These calculated values have been blurred a little, so none is exact

compound & symmetry & system & theory & remark & result \\
\hline
diamond cubic Si & Fd-3m & interstitial C atom directly beside Ge occupying one Si site & approximate HSE06 & - & Fermi-level-dependent binding energy at mid-gap 0.23 eV \\
bixbyite In2O3 & - & F on O's site next to Zn on In's site & approximate HSE06 & - & binding energy of the 0 complex 0.54 eV \\
InGaZnO4 & P2/m & Li on Zn's site next to W on In's site, an ordered alloy & approximate HSE06 & - & binding energy for Li_Zn(-1) + W_In(+2) → Li_Zn–W_In(+1) 0.94 eV \\
HfZrO4 & Pc & N substituting for O beside La in place of one Hf atom, an ordered alloy & approximate HSE06 & - & neutral-state association energy 1.52 eV \\
alpha-quartz SiO2 & P3221 & C at a site normally held by Si adjacent to Al at a site normally held by Si & approximate HSE06 & - & binding energy for Al_Si(-1) + C_Si(0) → Al_Si–C_Si(-1) 1.15 eV \\
α-Al2O3 & - & single Cu interstitial next to Zn substituting for Al & approximate HSE06 & Zn_Al–Cu_i can rearrange into a lower defect & binding energy (positive if they attract) (Zn_Al(-1) + Cu_i(+1) → Zn_Al–Cu_i(0)) 1.06 eV \\
4H-SiC & - & vacancy left by a missing Si atom in the first coordination shell of a single N atom replacing C & approximate HSE06 & N_C–v_Si can rearrange into a lower defect; v_Si can rearrange into a lower defect & binding energy for N_C(+1) + v_Si(-3) → N_C–v_Si(-2) 2.95 eV \\
wurtzite GaN & - & nearest-neighbour configuration of the Ca-on-Ga substitution and the Be_Ga substitutional defect & approximate HSE06 & the host may rearrange around Be_Ga–Ca_Ga(+1) & energy released by the reaction Be_Ga(0) + Ca_Ga(+1) → Be_Ga–Ca_Ga(+1) 1.49 eV \\
HfSiO4 & I41/amd & complex of a B_Si substitution and a H atom at an interstitial site & approximate HSE06 & - & complex binding energy, B_Si(0) + H_i(+1) → B_Si–H_i(+1) 0.91 eV \\
β-Ga2O3 & - & complex of an extra H atom between lattice sites and Mg at a site normally held by Ga at nearest-neighbour separation & approximate HSE06 & - & binding energy (positive if they attract) (Mg_Ga(-1) + H_i(+1) → Mg_Ga–H_i(0)) 0.77 eV \\
SiGe, ordered as zinc blende (the real alloy is random) & - & arsenic at a silicon site paired with a vacancy on the germanium site & approximate HSE06 & As_Si–v_Ge(0) can rearrange into a lower defect; v_Ge(-1) can rearrange into a lower defect & binding energy of the 0 complex 1.03 eV \\
rutile SnO2 & P42/mnm & Ta_Sn-V_Sn pair & approximate HSE06 & Ta_Sn–v_Sn can rearrange into a lower defect; v_Sn(-4) may not be converged; v_Sn can rearrange into a lower defect & fixed-charge binding energy for Ta_Sn(+1) + v_Sn(-4) → Ta_Sn–v_Sn(-3) 3.3 eV \\
Cu2O & Pn-3m & Na substituting for Cu adjacent to a vacancy left by a missing O atom & approximate HSE06 & - & binding energy (positive if they attract) (Na_Cu(0) + v_O(0) → Na_Cu–v_O(0)) 0.02 eV \\
diamond-cubic Ge & - & Ge vacancy adjacent to an extra O atom between lattice sites & approximate HSE06 & - & neutral binding energy 1.37 eV \\
bixbyite Sc2O3 & - & aluminum on the scandium site next to fluorine on the oxygen site & approximate HSE06 & - & fixed-charge binding energy (q = -1) 0.41 eV \\
monoclinic ZrO2 & - & C occupying one O site and substitutional Cl on the O site on neighbouring sites & approximate HSE06 & a level of C_O–Cl_O may be missing & binding energy (positive if they attract) (between neutral defects) 2.43 eV \\